Estimates, from a fitted model

For each compound: ML-estimated elastic modulus [GPa]; ML-estimated Debye temperature Θ_D [K]
Te3H8C14N2 is 15.1 210
ZrNi12 is 223 430
monoclinic Sr2CrIO6 (P2_1/c, monoclinic) is 128 380
Tb2CoSi2 (C2/m) is 163 380
Ba6MgAl4SiAs10 is 65 240
Pt0.54Rh0.46 is 286 350
Ho2Al4O9 is 277 650
Sr3Pt2O7 is 141 350
Rh0.73In0.27 is 188 290
C9Ca19Hf3N11 is 102 420
orthorhombic Sr3Ni (Pnma, orthorhombic) is 20.0 160
GdMn0.92Se0.08O2.968 is 168 430
C9OV8Zr2 is 379 750
Eu2Sn is 49.5 180